Properties predicted by machine learning for possibly hypothetical materials

compound & space group & theory & remark & estimated band gap [eV] \\
\hline
monoclinic Cs$_2$SiSn$_8$Te$_4$Se$_7$ & C2/m & ML-HSE06 hybrid DFT & - & 0.89 \\
CsAcTa2O7 & P1 & ML-DD-r2SCANH with spin-orbit coupling & - & 5.05 \\
rhombohedral ordered Cd$_{0.75}$Mg$_{0.25}$F$_2$ & R$\bar{3}$m & ML-HSE06 hybrid DFT & - & 5.73 \\
monoclinic rubidium hafnium fluoride (Rb$_3$HfF$_7$) & Cm & ML-HSE06 hybrid DFT & - & 7.93 \\
V2ScMg8 & C2/m & ML-HSE06 hybrid DFT & - & 0.00 \\
Dy3AgSiS7 & P63 & ML-HSE06 hybrid DFT & 4f levels left out & 2.82 \\
triclinic Mn$_2$CrSbS$_6$ & P1 & ML-HSE06+D3 & - & 0.29 \\
rhombohedral Al$_3$AsO$_6$ & R3 & ML-HSE06 hybrid DFT & - & 5.33 \\
CsCrSe2 & R-3c & ML-HSE06 hybrid DFT & - & 1.60 \\
triclinic K$_4$SrSi$_2$O$_7$ & P$\bar{1}$ & ML-HSE06 hybrid DFT & - & 5.43 \\
rhombohedral Zr$_6$CI$_{12}$ & R$\bar{3}$ & ML-HSE06 hybrid DFT & - & 0.63 \\
monoclinic Ag$_2$BiXeF$_{11}$ & C2/c & ML-HSE06 hybrid DFT & - & 1.23 \\
hexagonal Tl-Zr-Ga compound TlZr$_2$Ga & P6$_3$mc & ML-HSE06 hybrid DFT & - & 0.00 \\
orthorhombic YSc$_3$O$_3$(OH)$_5$F & Pmn2$_1$ & ML-HSE06+D3 & - & 6.03 \\
cubic YAsSe & Pm$\bar{3}$ & ML-HSE06 hybrid DFT & - & 0.14 \\
trigonal C$_{10}$H$_{10}$Br$_2$O$_2$ & P$\bar{3}$ & ML-HSE06 hybrid DFT & - & 4.55 \\
Cs8Mn2Fe4SnO17 & C2/m & ML-HSE06 hybrid DFT & - & 2.39 \\
rhombohedral Ca$_4$H$_{32}$C$_{20}$S$_5$O$_{15}$ & R$\bar{3}$m & ML-HSE06 hybrid DFT & - & 4.66 \\
Au3SeF & P-1 & ML-HSE06 hybrid DFT & - & 0.00 \\
KAg7(P2O7)4 & P1 & ML-HSE06 hybrid DFT & - & 1.09 \\
triclinic Nd(NH$_2$SO$_3$)$_3$·2H$_2$O & P$\bar{1}$ & ML-HSE06 hybrid DFT & 4f levels left out & 7.53 \\
orthorhombic Cs$_4$(SeO$_4$)Te & Pmc2$_1$ & ML-HSE06 hybrid DFT & - & 3.11 \\
monoclinic Na$_2$CaP$_2$O$_7$ & C2/m & ML-HSE06 hybrid DFT & - & 6.78 \\
triclinic cesium molybdenum sulfide (Cs$_2$MoS$_3$) & P$\bar{1}$ & ML-HSE06 hybrid DFT & - & 1.36 \\
CoNb2(P2O7)3 & P21/c & ML-HSE06 hybrid DFT & - & 3.00 \\
triclinic Si$_9$H$_9$NO$_3$S & P$\bar{1}$ & ML-HSE06 hybrid DFT & - & 3.45 \\
tetragonal KBa$_{16}$Ag$_7$La$_8$O$_{32}$ & I4/mmm & ML-HSE06 hybrid DFT & - & 3.09 \\
tetragonal lanthanum palladium indium germanide (LaPdIn$_2$Ge) & I4mm & ML-HSE06 hybrid DFT & - & 0.00 \\
triclinic Ag$_9$SrTe$_5$ReO$_{24}$ & P1 & ML-HSE06 hybrid DFT & - & 1.42 \\
cubic Ra$_8$Zr$_3$As$_4$O$_{24}$ & Pm$\bar{3}$m & ML-HSE06 hybrid DFT & - & 3.69 \\
tetragonal Sr$_8$InAl$_{11}$O$_{24}$Se$_2$ & P$\bar{4}$ & ML-HSE06 hybrid DFT & - & 3.68 \\
monoclinic barium gallium iron fluoride (Ba$_2$GaFe$_2$F$_{14}$) & Pc & ML-HSE06 hybrid DFT & - & 2.05 \\